Machine-learning estimates, not calculations

Within ML-r²SCAN+rVV10, ScB₁₂(110) (Fm-3m)/MgPd(110) (Pm-3m) is found to have a work per unit area to separate the interface into two free surfaces of 2.96 J m-2.

TiTc(100) (Pm-3m)/NbN(100) (Fm-3m) was studied in ML-r²SCAN+rVV10, where its work per unit area to separate the interface into two free surfaces equals 6.21 J m-2.

Within ML-r²SCAN+rVV10, Au(110) (Fm-3m)/WC(11-20) (P-6m2) is found to have a work per unit area to separate the interface into two free surfaces of 2.96 J m-2.

LaScO₃(001) (Pnma)/MoS₂(0001) (P6₃/mmc) was studied in ML-r²SCAN+rVV10, where its work per unit area to separate the interface into two free surfaces equals 0.44 J m-2.

Within ML-r²SCAN+rVV10, Zr₃Ge(100) (P4₂/n)/PaIr₃(100) (Pm-3m) is found to have a work per unit area to separate the interface into two free surfaces of 5.19 J m-2.

Within ML-r²SCAN+rVV10, Nb₂B₃(010) (Cmcm)/WP₂(010) (Cmc2₁) is found to have a work per unit area to separate the interface into two free surfaces of 3.46 J m-2.

Ce(001) on N-ended Ta2N(0001) (ε-Fe2N structure) was studied in ML-r²SCAN+rVV10 (remark: this method has passed no lab check, and failed one on pairs that react), where its reversible work per unit area to separate the interface into two free surfaces equals 3.63 J m-2.

Within ML-r²SCAN+rVV10, FeNi(001) (P4/mmm)/TaRu(101) (P4/mmm) is found to have a work per unit area to separate the interface into two free surfaces of 4.78 J m-2.

Within ML-r²SCAN+rVV10, As₂Se₃(010) (P2₁/c)/Ba₂ZrO₄(001) (I4/mmm) is found to have a work per unit area to separate the interface into two free surfaces of 0.46 J m-2.

Within ML-r²SCAN+rVV10, SrPd₅(10-10) (P6/mmm)/LiF(100) (Fm-3m) (remark: this method failed a lab check: work of separation) is found to have a work per unit area to separate the interface into two free surfaces of 0.5 J m-2.

Within ML-r²SCAN+rVV10, PtTe(0001) (R-3m)/Nb₃Se₄(10-10) (P6₃/m) is found to have a work per unit area to separate the interface into two free surfaces of 1 J m-2.

Within ML-r²SCAN+rVV10, HfB₂(10-11) (P6/mmm)/Ba₂PbO₄(001) (I4/mmm) (remark: this method failed a lab check: work of separation) is found to have a work per unit area to separate the interface into two free surfaces of 1.83 J m-2.